# Predictions of a model fitted to DFT for materials that may not exist

With ML-r2SCAN+rVV10, we obtain for MgPb3W3S10 (P-1) an average linear thermal expansivity at T = 300 K of 9.9 10⁻⁶/K.

With ML-r2SCAN+rVV10, quasi-harmonic to first order, we obtain for SnGeTe2S2 (P-1) a r²SCAN orientation-averaged coefficient of linear thermal expansion at 300 K of 14.5 10⁻⁶/K.

Calculations on AuPt (P4/mmm) with ML-r2SCAN, quasi-harmonic to first order yield a r²SCAN orientation-averaged coefficient of linear thermal expansion at 300 K of 12.7 10⁻⁶/K.

Calculations on LaAl12In3O24 (P-1) with ML-r2SCAN yield an average linear thermal expansivity at T = 300 K of 5.4 10⁻⁶/K.

With ML-r2SCAN, quasi-harmonic to first order, we obtain for Zr2Sc4YRbN8 (I212121) a r²SCAN orientation-averaged coefficient of linear thermal expansion at 300 K of 9.2 10⁻⁶/K.

Calculations on ordered Hg0.25Zn0.75Se (P-43m) with ML-r2SCAN+rVV10 yield an average linear thermal expansivity at T = 300 K of 6.7 10⁻⁶/K.

With ML-r2SCAN+rVV10, quasi-harmonic to first order, we obtain for Ag3As2 (C2/m) a r²SCAN orientation-averaged coefficient of linear thermal expansion at 300 K of 17.7 10⁻⁶/K.

Calculations on CdSb2O6 (P-31m) with ML-r2SCAN, quasi-harmonic to first order yield a r²SCAN orientation-averaged coefficient of linear thermal expansion at 300 K of 6.8 10⁻⁶/K.

With ML-r2SCAN, quasi-harmonic to first order, we obtain for Fe2YBC (Cmcm) a r²SCAN orientation-averaged coefficient of linear thermal expansion at 300 K of 7.1 10⁻⁶/K.

Calculations on Pb3In2Cd (Ama2) with ML-r2SCAN, quasi-harmonic to first order yield a r²SCAN orientation-averaged coefficient of linear thermal expansion at 300 K of 21.6 10⁻⁶/K.

With ML-r2SCAN, we obtain for Nb3Sr3Ge11 (P-1) an average linear thermal expansivity at T = 300 K of 12.4 10⁻⁶/K.

With ML-r2SCAN, quasi-harmonic to first order, we obtain for ZrSc2S3 (Immm) a r²SCAN orientation-averaged coefficient of linear thermal expansion at 300 K of 11.9 10⁻⁶/K.

Calculations on LiCa2GaGe2 (Ibam) with ML-r2SCAN+rVV10, quasi-harmonic to first order yield a r²SCAN orientation-averaged coefficient of linear thermal expansion at 300 K of 16.4 10⁻⁶/K.

Calculations on AlY2Ca (P4/mmm) with ML-r2SCAN yield an average linear thermal expansivity at T = 300 K of 12.9 10⁻⁶/K.

With ML-r2SCAN, quasi-harmonic to first order, we obtain for Hg10Co10Nb6Ta9 (P63/mmc) a r²SCAN orientation-averaged coefficient of linear thermal expansion at 300 K of 9.1 10⁻⁶/K.

Calculations on GeAs3Se6 (R3) with ML-r2SCAN yield an average linear thermal expansivity at T = 300 K of 16.8 10⁻⁶/K.

With ML-r2SCAN, quasi-harmonic to first order, we obtain for GaCd2Pt3 (R-3m) a r²SCAN orientation-averaged coefficient of linear thermal expansion at 300 K of 11.6 10⁻⁶/K.

With ML-r2SCAN, we obtain for TlNbTa2B13 (Cmcm) an average linear thermal expansivity at T = 300 K of 6.2 10⁻⁶/K.

With ML-r2SCAN, we obtain for RhNiHf2 (P21/m) an average linear thermal expansivity at T = 300 K of 8.5 10⁻⁶/K.

With ML-r2SCAN, quasi-harmonic to first order, we obtain for Nb3Zr4HfN2 (P4/mbm) a r²SCAN orientation-averaged coefficient of linear thermal expansion at 300 K of 6.1 10⁻⁶/K.

Calculations on Nb2Cu (I4/mmm) with ML-r2SCAN yield an average linear thermal expansivity at T = 300 K of 8.3 10⁻⁶/K.

Calculations on Bi2S3 (R-3m) with ML-r2SCAN+rVV10 yield an average linear thermal expansivity at T = 300 K of 14.3 10⁻⁶/K.

With ML-r2SCAN, quasi-harmonic to first order, we obtain for MnRe2B2 (P-3m1) a r²SCAN orientation-averaged coefficient of linear thermal expansion at 300 K of 5.9 10⁻⁶/K.

With ML-r2SCAN, we obtain for AuRhS2 (R-3m) an average linear thermal expansivity at T = 300 K of 5.4 10⁻⁶/K.